Machine-learning estimates for real and hypothetical materials (not first-principles results):

We ran ML-HSE06 hybrid DFT on the $\mathrm{F_{Se}}$ defect in barium diselenide (C2/c) (remark: further charges may be stable) and found that its transition level above valence band (+1/0) is 0.5 eV. We ran ML-DD-RSH-CAM on the $\mathrm{Nb_{Ti}}$ defect in Y$_2$TiO$_5$ (Pnma) (remark: further charges may be stable) and found that its transition level above valence band (+1/0) is 5.1 eV. When the $\mathrm{Mg_{Al}}$ defect in AlBN$_2$ (P2) is calculated with ML-HSE06 hybrid DFT (remark: further charges may be stable), the transition level above valence band (+1/0) is 0.1 eV. We ran ML-r2SCAN with HSE06 band edges on the $\mathrm{Se_{P}}$ defect in Ca$_{12}$Ce$_2$TiP$_{12}$ (P-1) (remark: further charges may be stable) and found that its transition level above valence band (+1/0) is 1.1 eV. When the $\mathrm{V_{P}}$ defect in P$_{12}$H$_{12}$Br$_2$CdN$_2$O$_2$ (P-1) is calculated with ML-HSE06 hybrid DFT (remark: further charges may be stable), the transition level above valence band (+1/0) is 1.7 eV. When the $\mathrm{V_{Ge}}$ defect in strontium orthogermanate (Fddd) is calculated with ML-r2SCAN with HSE06 band edges (remark: further charges may be stable), the transition level above valence band (+1/0) is 2.3 eV. We ran ML-r2SCAN with HSE06 band edges on the $\mathrm{Cu_{i}}$ defect in gold sesquioxide (Fdd2) (remark: further charges may be stable) and found that its transition level above valence band (+1/0) is 2.2 eV. When the $\mathrm{N_{Sc}}$ defect in Ga$_3$ScN$_4$ (P-43m) is calculated with ML-HSE06 hybrid DFT (remark: further charges may be stable), the transition level above valence band (+1/0) is 2.2 eV. We ran ML-HSE06 hybrid DFT on the $\mathrm{F_{Se}}$ defect in Mg$_3$TeSe$_2$ (Cc) (remark: further charges may be stable) and found that its transition level above valence band (+1/0) is 2.6 eV. We ran ML-r2SCAN with HSE06 band edges on the $\mathrm{As_{i}}$ defect in rubidium thioarsenate (Pnma) (remark: further charges may be stable) and found that its transition level above valence band (+1/0) is 1.6 eV. We ran ML-r2SCAN with HSE06 band edges on interstitial Tm in Cs3Tm6Al10BO27 (Pmna) (remark: further charges may be stable; 4f levels left out) and found that its transition level above valence band (+1/0) is 5.5 eV. When S vacancy in Pb3MgSeS3 (I-43m) is calculated with ML-r2SCAN+rVV10 with HSE06 band edges (remark: further charges may be stable), the transition level above valence band (+1/0) is 1.1 eV. When the $\mathrm{I_{Se}}$ defect in CsAs$_2$Se$_3$ (Pnma) is calculated with ML-r2SCAN+rVV10 with HSE06 band edges (remark: further charges may be stable), the transition level above valence band (+1/0) is 1.3 eV. We ran ML-HSE06 hybrid DFT on the $\mathrm{Sb_{Te}}$ defect in In$_4$GaTe$_3$F$_9$ (P2$_1$/m) (remark: further charges may be stable) and found that its transition level above valence band (+1/0) is 0.5 eV. We ran ML-HSE06 hybrid DFT on interstitial As in In3AlAs4 (P-43m) (remark: further charges may be stable) and found that its transition level above valence band (+1/0) is 0.8 eV. When the $\mathrm{V_{S}}$ defect in Bi$_2$ZrSnS$_6$ (Pmn2$_1$) is calculated with ML-HSE06 hybrid DFT (remark: further charges may be stable), the transition level above valence band (+1/0) is 1.3 eV.